Surrogate-model predictions

Fm-3m Ag(110) on I4/mcm Co2B(110) by ML-estimated r²SCAN+rVV10 → work of separation (WoS) 2.78 J/m2
WC(10-10) (P-6m2) on top of ScRh3(100) (Pm-3m) by ML-estimated r²SCAN+rVV10 → work of separation (WoS) 5.01 J/m2
Mo2GaC(0001) (P6_3/mmc) on top of LaCd(111) (Pm-3m) by ML-estimated r²SCAN+rVV10 → work of separation (WoS) 2.97 J/m2
YH2(111) (Fm-3m) on top of NbC(100) (Fm-3m) by ML-estimated r²SCAN+rVV10 → work of separation (WoS) 2.08 J/m2
ScAs(100) (Fm-3m) on top of CdF2(110) (Fm-3m) by ML-estimated r²SCAN+rVV10 (remark: this method failed a lab check: work of separation) → work of separation (WoS) 1.43 J/m2
RbSmO2(0001) (R-3m) on top of ZrGeO4(112) (I4_1/a) by ML-estimated r²SCAN+rVV10 → work of separation (WoS) 0.71 J/m2
Ir(111) (Fm-3m) on top of ZnTiO3(0001) (R-3) by ML-estimated r²SCAN+rVV10 (remark: this method failed a lab check: work of separation) → work of separation (WoS) 1.31 J/m2
P-6m2 TaN(10-10) on Fm-3m GeTe(100) by ML-estimated r²SCAN+rVV10 (remark: this method failed a lab check: work of separation) → work of separation (WoS) 0.97 J/m2
VH2(111) (Fm-3m) on top of LaRu2(110) (Fd-3m) by ML-estimated r²SCAN+rVV10 → work of separation (WoS) 2.93 J/m2
P63/mmc Tm(10-10) on Fm-3m Co2FeAl(110) by ML-estimated r²SCAN+rVV10 → work of separation (WoS) 3.42 J/m2
SrSn(001) (Cmcm) on top of Ca(110) (Fm-3m) by ML-estimated r²SCAN+rVV10 → work of separation (WoS) 1.12 J/m2
Co(100) (Fm-3m) on top of CoAsS(010) (Pca2_1) by ML-estimated r²SCAN+rVV10 (remark: this method failed a lab check: work of separation) → work of separation (WoS) 2.48 J/m2
LaPb3(110) (Pm-3m) on top of Ti2O(10-10) (P-3m1) by ML-estimated r²SCAN+rVV10 → work of separation (WoS) 2.92 J/m2
XeF4(10-2) (P2_1/c) on top of CsPbCl3(100) (Pm-3m) by ML-estimated r²SCAN+rVV10 → work of separation (WoS) 0.55 J/m2
Cr3Si(110) (Pm-3n) on top of TaRu(101) (P4/mmm) by ML-estimated r²SCAN+rVV10 → work of separation (WoS) 5.39 J/m2
Pnma Ni2Si(001) on Ibam Ba2ZnBi2(010) by ML-estimated r²SCAN+rVV10 (remark: this method failed a lab check: work of separation) → work of separation (WoS) 1.32 J/m2